Estimates, from a fitted model

# ML-estimated band gap [eV]; ML-estimated bulk modulus [GPa]; ML-estimated heat of formation [eV per atom]
N2O7RbSm 4.31, 33, -1.44
MnAlB14 1.52, 200, -0.14
Cu3Sb6Se10Cl0.75F0.25 1.04, 34, -0.31
TbZn8AsSe6S6 2.10, 48, -0.90
RbTbTe2 2.24, 29, -1.59
B2As5P3 0.94, 54, -0.11
Li6InB3O9 5.21, 72, -2.46
Rb2KYBr6 5.18, 14, -2.13
Fe1.7Zn0.3O3 2.03, 190, -1.73
CeInO3 2.69, 150, -2.90
BiI0.55Br0.45 0.14, 20, -0.40
Cd2GeSe4 1.83, 39, -0.56
Na2Ga1.9In0.1GeS6 3.24, 27, -0.98
Na3Dy3Co3AgO11 1.90, 130, -2.29
Zn0.65Cd0.35O 2.69, 130, -1.60
Lu2NiMn0.9Fe0.1O6 1.54, 200, -2.79